These calculated values have been blurred a little, so none is exact

[approximate HSE06] monoclinic HfO2 [P21/c], Y on Hf's site next to Zr on Hf's site: transition level above valence band (+1/0) = 0.44 eV
[approximate HSE06] 3C-SiC, vacancy of C next to interstitial H: position of the +1/0 level above the VBM = 2.38 eV